Predictions of a model fitted to DFT for possibly hypothetical materials

formula; symmetry; functional; stiffness coefficient c44 [GPa]
ScPdCuGe; F-43m; ML-r2SCAN; 47.3
KCrH3; C2/c; ML-r2SCAN+U+rVV10; 17.5
tetragonal Ti2Fe2Ir2ZnAl; No. 115; ML-r2SCAN; 124.4
orthorhombic Ba3AgAlSn2; No. 44; ML-r2SCAN; 14.5
monoclinic ordered BeSnAs0.5P1.5; No. 5; ML-r2SCAN+rVV10; 65.6
hexagonal Ti3Mn3P4S2; No. 194; ML-r2SCAN; 86.9
tetragonal La2CuCBi; No. 123; ML-r2SCAN+rVV10; 34.1
orthorhombic CaLu2O4; No. 36; ML-r2SCAN+U and HSE06; 49.6
HfTiSb2; P-3m1; ML-r2SCAN; 88.2
monoclinic C8H8NaN3O3; No. 14; ML-r2SCAN+rVV10; 9.2
Pd13Ge2; C2/m; ML-r2SCAN; 53.0
orthorhombic MgSN4; No. 63; ML-r2SCAN; 33.1
hexagonal YZnCu4; No. 187; ML-r2SCAN; 45.8
triclinic Y6Ti6Zn2Sn6O35; No. 2; ML-r2SCAN; 81.2
tetragonal Hf2MoPu3; No. 82; ML-r2SCAN; 40.5
tetragonal FeVSbO6; No. 102; ML-r2SCAN+U; 116.2
tetragonal CrMg4; No. 87; ML-r2SCAN; 53.3
hexagonal lanthanum pentaphosphide; No. 189; ML-r2SCAN; 29.2
triclinic BaMg5ScNbO9; No. 2; ML-r2SCAN; 76.8
tetragonal CoB2H4F4; No. 118; ML-r2SCAN and HSE06; 11.4
tetragonal SrYZr2; No. 123; ML-r2SCAN; 27.6
rhombohedral BaLaV11Si2Ge8; No. 166; ML-r2SCAN; 72.4
monoclinic YAu6Ge2; No. 12; ML-r2SCAN; 22.2
rhombohedral ZnCrGe(PO4)3; No. 161; ML-r2SCAN+U; 65.8